Crystal & Symmetry & Case & Functional & Result \\
\hline
Gd3Sc6Ga3Pd2O21 & P-1 & at 300 K & ML-r2SCAN & isotopically pure lattice thermal conductivity 3.4 W/(m K) \\
CdHfN2 & P3m1 & - & ML-r2SCAN & mean lattice thermal conductivity with one isotope of each element at 300 K by the Boltzmann equation in r2SCAN 7.2 W/(m K) \\
K$_{4}$MgZn$_{7}$Sn$_{4}$P$_{12}$ & #139 & - & ML-r2SCAN & mean lattice thermal conductivity with one isotope of each element at 300 K by the Boltzmann equation in r2SCAN 1.55 W/(m K) \\
Li$_{2}$PdO$_{2}$ & #71 & - & ML-r2SCAN & mean lattice thermal conductivity with one isotope of each element at 300 K by the Boltzmann equation in r2SCAN 22.4 W/(m K) \\
ErPaO$_{4}$ & #123 & temp. 300 K & ML-r2SCAN & isotopically pure lattice thermal conductivity 11.1 W/(m K) \\
Mn4SiO10 & P-421m & at 300 K & ML-r2SCAN & isotopically pure lattice thermal conductivity 27.4 W/(m K) \\
Li$_{6}$LaOsN$_{5}$ & #1 & - & ML-r2SCAN & mean lattice thermal conductivity with one isotope of each element at 300 K by the Boltzmann equation in r2SCAN 2.83 W/(m K) \\
AgZnBTe3 & P21 & - & ML-r2SCAN & mean lattice thermal conductivity with one isotope of each element at 300 K by the Boltzmann equation in r2SCAN 1.36 W/(m K) \\
HfSeS & #156 & - & ML-r2SCAN+rVV10 & mean lattice thermal conductivity with one isotope of each element at 300 K by the Boltzmann equation in r2SCAN 10.5 W/(m K) \\
RbZnAs & #194 & temperature: 300 & ML-r2SCAN & mean lattice thermal conductivity with one isotope of each element at 300 K by the Boltzmann equation in r2SCAN 3.7 W/(m K) \\
Ta$_{9}$NbO$_{25}$ & #82 & temp. 300 K & ML-r2SCAN & isotopically pure lattice thermal conductivity 3.3 W/(m K) \\
BaSrMn$_{2}$Sb$_{2}$O & #107 & temp. 300 K & ML-r2SCAN+rVV10 & isotopically pure lattice thermal conductivity 3.6 W/(m K) \\
CoCr2SeS3 & Imm2 & at 300 K & ML-r2SCAN & isotopically pure lattice thermal conductivity 18.1 W/(m K) \\
LiGaSi$_{2}$O$_{6}$ clinopyroxene & #15 & temp. 300 K & ML-r2SCAN+U & isotopically pure lattice thermal conductivity 5.2 W/(m K) \\
GeS$_{4}$ & #14 & temperature: 300 & ML-r2SCAN+rVV10 & mean lattice thermal conductivity with one isotope of each element at 300 K by the Boltzmann equation in r2SCAN 1.61 W/(m K) \\
Y$_{3}$Ga$_{3}$Cu$_{4}$Te$_{11}$ & #5 & - & ML-r2SCAN+rVV10 & mean lattice thermal conductivity with one isotope of each element at 300 K by the Boltzmann equation in r2SCAN 1.19 W/(m K) \\
LiIrS2 & P-3m1 & at 300 K & ML-r2SCAN & isotopically pure lattice thermal conductivity 11.0 W/(m K) \\
Ba$_{2}$SrIn$_{2}$As$_{4}$ & #12 & temp. 300 K & ML-r2SCAN+rVV10 & isotopically pure lattice thermal conductivity 1.60 W/(m K) \\
Ca$_{2}$NI & #194 & temp. 300 K & ML-r2SCAN & isotopically pure lattice thermal conductivity 4.3 W/(m K) \\
Mg$_{2}$Te$_{3}$O$_{8}$ & #15 & temp. 300 K & ML-r2SCAN & isotopically pure lattice thermal conductivity 3.13 W/(m K) \\
BaCaNiP$_{2}$ & #36 & - & ML-r2SCAN+rVV10 & mean lattice thermal conductivity with one isotope of each element at 300 K by the Boltzmann equation in r2SCAN 3.11 W/(m K) \\
Cs$_{2}$MgAuAs & #63 & temp. 300 K & ML-r2SCAN & isotopically pure lattice thermal conductivity 0.58 W/(m K) \\
Ca$_{6}$Cu$_{3}$Sn$_{3}$BiTe$_{16}$ & #161 & temperature: 300 & ML-r2SCAN & mean lattice thermal conductivity with one isotope of each element at 300 K by the Boltzmann equation in r2SCAN 0.41 W/(m K) \\
disodium tungstate & #15 & temp. 300 K & ML-r2SCAN & isotopically pure lattice thermal conductivity 1.73 W/(m K) \\
LiBaSb & #62 & - & ML-r2SCAN+rVV10 & mean lattice thermal conductivity with one isotope of each element at 300 K by the Boltzmann equation in r2SCAN 2.34 W/(m K) \\
Zn$_{2}$Sn$_{2}$SbAs$_{3}$ & #5 & - & ML-r2SCAN+rVV10 & mean lattice thermal conductivity with one isotope of each element at 300 K by the Boltzmann equation in r2SCAN 13.5 W/(m K) \\
Sr$_{3}$SbAs & #14 & temperature: 300 & ML-r2SCAN+rVV10 & mean lattice thermal conductivity with one isotope of each element at 300 K by the Boltzmann equation in r2SCAN 0.98 W/(m K) \\
praseodymium orthochromite & #62 & temp. 300 K & ML-r2SCAN & isotopically pure lattice thermal conductivity 8.4 W/(m K) \\
Hf$_{2}$GeS$_{3}$O$_{3}$ & #2 & temp. 300 K & ML-r2SCAN & isotopically pure lattice thermal conductivity 5.8 W/(m K) \\
CaZnOSe & #63 & temperature: 300 & ML-r2SCAN & mean lattice thermal conductivity with one isotope of each element at 300 K by the Boltzmann equation in r2SCAN 3.17 W/(m K) \\
magnesium closo-dodecaborate & #146 & temp. 300 K & ML-r2SCAN & isotopically pure lattice thermal conductivity 1.69 W/(m K) \\
RuTeSe & Pca21 & temperature: 300 & ML-r2SCAN & mean lattice thermal conductivity with one isotope of each element at 300 K by the Boltzmann equation in r2SCAN 17.0 W/(m K) \\